A neutral vacant Fe site (Va<sub>Fe</sub>) in orthorhombic FeS<sub>10</sub>Sb<sub>2</sub>Y<sub>4</sub> (space group Pbcm) (Fe-rich limit) was studied in ML-DFT (r2SCAN), where its defect formation energy equals 0.34 eV.

triclinic Ge<sub>7</sub>O<sub>16</sub>Pd (space group P-1) was studied in ML-hybrid DFT (HSE06), where its estimated band gap E<sub>g</sub> equals 3.05 eV.

A dilute solid solution of calcium in hexagonal Ru (space group P6<sub>3</sub>/mmc) was studied in ML-DFT (r2SCAN), where its enthalpy of dissolution of the solute from its elemental form equals 2.90 eV.

Fm-3m ThO2(111) on P4mm BaTiO3(100) was studied in ML-r²SCAN+rVV10 (remark: this method failed a lab check), where its work of separation per unit area equals 1.41 J/m^2.